Estimated by a model fitted to DFT

orthorhombic BaTiO<sub>3</sub>(100)/Pr<sub>2</sub>O<sub>2</sub>Se(01-11) interface by ML-predicted r2SCAN+rVV10 -> interfacial work of separation 1.52 J/m^2
Ir<sub>2</sub>P(111)/Ti<sub>3</sub>SiC<sub>2</sub>(0001) interface by ML-predicted r2SCAN+rVV10 -> interfacial work of separation 5.33 J/m^2